Estimates from a network trained on simulations for real and hypothetical materials (not first-principles results):

ML-r2SCAN run on Hf3Mn8Al (space group R3m), (11-20) surface finished: E_ads(S) from r2SCAN = -3.35 eV
ML-RPBE run on Mg7Rh10Ga3(100) slab (space group C2/m) finished: *CO adsorption energy ΔE from RPBE = -2.07 eV
ML-RPBE run on Ho2MoC2(101) slab (space group P4_2/mnm) finished: N adsorption energy (RPBE) = -1.68 eV
ML-RPBE run on Hf5Hg2B8(01-16) slab (space group P-3m1) finished: *OH adsorption energy ΔE from RPBE = -1.62 eV
ML-r2SCAN run on TaFeGa6 (space group P4/mmm), (112) surface finished: *NH3 adsorption energy ΔE from r2SCAN = -1.12 eV
ML-r2SCAN run on Ti2GeC(10-10) slab (space group P6_3/mmc) finished: E_ads(Cl) from r2SCAN = -1.69 eV
ML-RPBE run on Ga2AsTe(110) slab (space group P4/mmm) finished: H adsorption energy (RPBE) = 0.07 eV
ML-RPBE run on Sc3SnSe2 (space group Immm), (121) surface finished: N adsorption energy (RPBE) = 0.00 eV
ML-RPBE run on TbCo9Si4 (space group I4/mcm), (110) surface finished: Cl adsorption energy (RPBE) = -1.89 eV
ML-RPBE run on antimonyl bromide(10-1) slab (space group P2_1/c) finished: *CO adsorption energy ΔE from RPBE = -0.01 eV
an ML model of the study of adsorption in HSE06 (starting from r2SCAN's structures) run on Bi10Cu11Sb2S23(001) slab (space group Pm) finished: HSE06-calculated hydrogen adsorption energy ΔE_H = -0.26 eV
an ML model of the study of adsorption in HSE06+D4 (starting from r2SCAN's structures) run on AgMg2GaTe4(110) slab (space group Pmn2_1) finished: CO adsorption energy (HSE06+D4) = -0.53 eV
ML-RPBE run on HoCuS2(0001) slab (space group P3_121) finished: N adsorption energy (RPBE) = 1.82 eV
an ML model of the study of adsorption in HSE06 (starting from r2SCAN's structures) run on BiRh2Sn4(210) slab (space group Pnma) finished: CO adsorption energy (HSE06) = -1.26 eV
ML-RPBE run on CoHfO3(0001) slab (space group R-3) finished: H adsorption energy (RPBE) = 0.76 eV
ML-BEEF-vdW, on RPBE's structures run on Mn2NiPt (space group Amm2), (010) surface finished: adsorption energy ΔE_C calculated with the BEEF-vdW functional = 2.17 eV
ML-r2SCAN run on ScZr9Al2(100) slab (space group P4/mmm) finished: E_ads(H) from r2SCAN = -1.21 eV
an ML model of the study of adsorption in HSE06 (starting from r2SCAN's structures) run on Ca3Pd4Ga7(123) slab (space group Immm) finished: HSE06-calculated hydrogen adsorption energy ΔE_H = -0.25 eV
ML-RPBE run on Ti5Pd19P12(10-10) slab (space group P-62m) finished: H adsorption energy (RPBE) = -0.45 eV
ML-RPBE run on CuHf2In3(116) slab (space group Imm2) finished: H adsorption energy (RPBE) = -0.58 eV
ML-RPBE run on ruthenium monoaluminide(100) slab (space group P2_13) finished: C adsorption energy (RPBE) = 1.98 eV
an ML model of the study of adsorption in HSE06 (starting from r2SCAN's structures) run on Y2CuSn3(110) slab (space group Fmmm) finished: HSE06-calculated hydrogen adsorption energy ΔE_H = -0.36 eV
an ML model of the study of adsorption in HSE06 (starting from r2SCAN's structures) run on Gd5Cu2Sr (space group I4/mcm), (001) surface finished: HSE06-calculated hydrogen adsorption energy ΔE_H = -0.88 eV
ML-RPBE run on Sr3In(111) slab (space group Pm-3m) finished: O adsorption energy (RPBE) = -2.24 eV